Estimated by a model fitted to DFT

Formula & Method & Remark & Work of separation [J/m²] \\
\hline
tetragonal ZnGa2Te4(100)/hexagonal YCuO2(11-22) stack & surrogate r2SCAN+rVV10 & - & 0.94 \\
rhombohedral B6As(10-11)/perovskite LaLuO3(001) stack & surrogate r2SCAN+rVV10 & - & 2.13 \\
F-43m GaAs(100) on P-4m2 Ga2AsP(100) [zincblende (110)] & surrogate r2SCAN+rVV10 & - & 1.12 \\
Cmcm VB(010) on I4/m Nb5Te4(110) & surrogate r2SCAN+rVV10 & - & 2.48 \\
cubic TbHg(110)/marcasite-type OsSb2(010) stack & surrogate r2SCAN+rVV10 & this method failed a lab check: work of separation & 2.03 \\
β-WP2(010)/rhombohedral AlF3(01-12) stack & surrogate r2SCAN+rVV10 & this method failed a lab check: work of separation & 0.72 \\
Pm-3m Ni3Si(100) on R-3m LiPb(01-12) & surrogate r2SCAN+rVV10 & - & 2.54 \\
cubic SrHg(111)/fcc Cu(111) stack & surrogate r2SCAN+rVV10 & - & 1.94 \\
P-6m2 WN(10-10) on P6422 TaSi2(0001) & surrogate r2SCAN+rVV10 & - & 2.41 \\
orthorhombic YGe3(010)/monoclinic Gd3BiO3(100) stack & surrogate r2SCAN+rVV10 & this method failed a lab check: work of separation & 1.88 \\
trigonal Ag2F(10-10)/cubic ZrIr3(100) stack & surrogate r2SCAN+rVV10 & - & 2.82 \\
Li(110) on Si-ended CoSi(111) (FeSi structure) & surrogate r2SCAN+rVV10 & this method has passed no lab check, and failed one on pairs that react & 2.6 \\
Pm-3m SrMg(100) on P4/nmm TmOI(001) & surrogate r2SCAN+rVV10 & this method failed a lab check: work of separation & 0.77 \\
rock-salt NdS(100)/orthorhombic NbB(010) stack & surrogate r2SCAN+rVV10 & - & 2.17 \\
cubic TaN(100)/cubic YNiBi(110) stack & surrogate r2SCAN+rVV10 & this method failed a lab check: work of separation & 1.8 \\
Au(001) deposited on ζ-Fe2N-type Mo2C(101) & surrogate r2SCAN+rVV10 & this method has passed no lab check, and failed one on pairs that react & 3.03 \\
cubic ScPd3(111)/trigonal PtSe2(0001) stack & surrogate r2SCAN+rVV10 & - & 1.6 \\
Cr(110) deposited on GeO2(101) (rutile type) & surrogate r2SCAN+rVV10 & this method failed a lab check: a work of adhesion's change between two substrates & 3.53 \\
fcc Rh(110)/orthorhombic V6Si5(011) stack & surrogate r2SCAN+rVV10 & - & 5.3 \\
cubic LaS(100)/α-Nd2S3(101) stack & surrogate r2SCAN+rVV10 & this method failed a lab check: work of separation & 0.98 \\
Ta(110) on W-ended WC(0001) (tungsten carbide structure) & surrogate r2SCAN+rVV10 & this method has passed no lab check, and failed one on pairs that react & 5.59 \\
cubic Nb3Ge(110)/trigonal SiO2(10-10) stack & surrogate r2SCAN+rVV10 & this method failed a lab check: work of separation & 3.19 \\
hexagonal WSe2(0001)/hexagonal GaS(0001) stack & surrogate r2SCAN+rVV10 & - & 0.26 \\
CsCl-type ThTe(111)/trigonal BaMg2Sb2(0001) stack & surrogate r2SCAN+rVV10 & this method failed a lab check: work of separation & 1.19 \\